Output of a DFT surrogate:

Q: What does ML-DFT-r2SCAN give for CuFe₂Te₂S₂ (space group Fd3̄m)?
A: The rms Fermi velocity is 2.50 ×10⁵ m/s.

Q: What does ML-DFT-r2SCAN give for Sn₄Zn₄Ba₃ (space group Immm)?
A: The rms Fermi velocity is 5.07 ×10⁵ m/s.

Q: What does ML-DFT-r2SCAN give for Zn₄Si₄NiPt₄ (space group Cmcm)?
A: The rms Fermi velocity is 6.55 ×10⁵ m/s.

Q: What does ML-DFT-r2SCAN give for Sn₄Pt₃Ir (space group Cmcm)?
A: The rms Fermi velocity is 8.4 ×10⁵ m/s.